amorphous Ta81Ti19 oxide | ML-r²SCAN with HSE06's shift (remark: a learned potential made the glass; this method failed a lab check) | estimated optical gap E_opt from Tauc extrapolation 4.44 eV
H15Pd4C12SNO2 (space group P-1), (1-12) surface | ML-DFT (r2SCAN) | γ_surf 0.08 J/m2
Sn2OF2 (space group P42/nmc) | ML-DFT (r2SCAN) | enthalpy of formation -1.98 eV per atom
PdSc2Te2 (space group P-3m1), (10-12) surface plane | ML-DFT (r2SCAN) | workfunction 4.05 eV
BaTiO3/BiAl0.25Sc0.75O3 heterojunction, coherently strained to (001)-oriented NaTa0.5Sb0.5O3 | an ML model of a dielectric-dependent hybrid + spin-orbit coupling (remark: this method failed a lab check) | conduction band offset E_c(BiAl0.25Sc0.75O3) − E_c(BaTiO3) 0.99 eV
Ca5LaGa6 (space group Cmmm), (061) surface plane | ML-DFT (r2SCAN) | γ_surf 0.80 J/m2
Li3OsH7 (space group Cm), vacant Os site (VOs) | ML-hybrid DFT (HSE06) (remark: further charges may be stable) | (0/1-) level relative to the valence band maximum 3.18 eV
amorphous SiO2/HfO2 with an oxide layer of 75% Ta and 25% La | ML-DFT (r2SCAN) (remark: a learned potential made the glass; this method failed a lab check; the HfO2 is largely crystalline) | Vth change -0.264 V
Fe9SiNi12N7 (space group P-3m1), (01-12) surface | ML-DFT (r2SCAN) | γ_surf 1.69 J/m2
AgAuAl3AsTe4 (space group C2) | ML-r²SCAN+rVV10 | shear modulus of elasticity 20.7 GPa
Lu(OH)2Cl (space group Pnma), calculated at 300 K | ML-r²SCAN+rVV10 | phonon thermal conductivity of the isotopically pure crystal 5.3 W m-1 K-1
Zr3Fe on AlGaAs2(001) | ML-DFT (r2SCAN) | interfacial energy -0.51 J/m2
Cu2PtSi2 (space group P6/m) | ML-DFT (r2SCAN) | estimated electronic band gap 0.00 eV
La2YGaO6 (space group P21/c), (21-1) surface plane | ML-DFT (r2SCAN) | ionization potential (IP) 5.74 eV
amorphous Ga12Te75S13 | ML-r²SCAN+D3 (remark: a learned potential made the glass) | formation energy per atom (ΔE_f) -0.06 eV per atom
RhCuGa2 (space group Fm-3m), (111) surface plane | ML-DFT (r2SCAN) | workfunction 4.58 eV